Estimates for ideal, clean interfaces

ML-estimated r2SCAN+rVV10 gives orthorhombic Nb3B4(001) covered by cubic YSe(100) a work of separation of 1.9 J/m2.
ML-estimated r2SCAN+rVV10 predicts that L12 Ni3Si(100) covered by orthorhombic Pd7Se4(010) has a work of separation of 3.2 J/m2.
ML-estimated r2SCAN+rVV10 predicts that rhombohedral Y2C(10-14) covered by orthorhombic Nb2B3(010) has a work of separation of 2.7 J/m2.
ML-estimated r2SCAN+rVV10 gives Pm-3m LaPd3(100) on P42/ncm AuBr(001) (remark: this method failed a lab check: work of separation) a work of separation of 1.2 J/m2.
ML-estimated r2SCAN+rVV10 gives orthorhombic V2B3(010) covered by cubic ScPd3(100) a work of separation of 3.9 J/m2.
ML-estimated r2SCAN+rVV10 predicts that orthorhombic Mo2C(101) covered by rhombohedral MoB2(01-12) has a work of separation of 5.8 J/m2.
ML-estimated r2SCAN+rVV10 predicts that monoclinic HfZrO4(001) [ferroelectric hafnia (100)] covered by hexagonal Ti2GaC(0001) (remark: this method failed a lab check: work of separation) has a work of separation of 3.3 J/m2.
ML-estimated r2SCAN+rVV10 gives hexagonal MoP(10-10) covered by ζ-Fe2N-type W2C(010) a work of separation of 4.1 J/m2.
ML-estimated r2SCAN+rVV10 predicts that cubic GeTe(100) covered by cubic CsBr(110) has a work of separation of 0.3 J/m2.
ML-estimated r2SCAN+rVV10 gives hexagonal Ta2AlC(0001) covered by B1 NdTe(100) a work of separation of 2.2 J/m2.
ML-estimated r2SCAN+rVV10 gives I-43d Y2C3(100) on Fm-3m Al(110) a work of separation of 1.8 J/m2.
ML-estimated r2SCAN+rVV10 gives tetragonal NbPd3(112) covered by hexagonal Hf(10-10) a work of separation of 4.2 J/m2.